Machine-learning estimates for known or invented materials

Compound, Space group, Method, ρ(300 K) [uOhm cm]
monoclinic Ge8Nd5Sb24Y35, Cm, ML-PBEsol + spin-orbit coupling, 75
monoclinic AlRa2, C2/m, ML-PBEsol + spin-orbit coupling, 103
InSb3, R-3m, ML-r²SCAN, 48
orthorhombic GeLuMg, Pnma, ML-r²SCAN, 35.3
tetragonal ordered Ba0.5Sr0.5Mg3TiOs3Sb, P4mm, ML-r²SCAN, 37.2
YbGaN, P4/nmm, ML-r²SCAN, 17.2
CaGe3, I4/mmm, ML-r²SCAN, 48
GdSb2, Cmcm, ML-PBEsol, 31.7
orthorhombic Al3Pd2Ti3, Pmmm, ML-PBEsol, 44.2
tetragonal As2LaMn, P4/nmm, ML-r²SCAN, 57
tetragonal IrMnNi12Zr2, P4/mmm, ML-r²SCAN, 25.2
orthorhombic AgCu7, Pmmm, ML-r²SCAN, 2.17
cubic BNiSn2, F-43m, ML-PBEsol, 14.8
tetragonal CaTeZn6, P4/mmm, ML-r²SCAN, 24.4
orthorhombic Ce2Ga3Li2, Cmcm, ML-r²SCAN, 115
orthorhombic C2CoLa, Amm2, ML-r²SCAN, 79
MnNi2, I41/amd, ML-r²SCAN, 6.9
monoclinic Nb7P2Se13Ta3, P21/m, ML-r²SCAN, 167
Ge3ZnN, P-3, ML-PBEsol, 41.4
orthorhombic SnTi, Pnma, ML-PBEsol, 62
rhombohedral Ir3La4RuSb4, R-3m, ML-PBEsol + spin-orbit coupling, 98
orthorhombic CMo4NbSr4, Iba2, ML-r²SCAN, 39.7
orthorhombic PdW, Pnma, ML-r²SCAN, 22.0
Sc3SbN2, P63/mmc, ML-r²SCAN, 24.0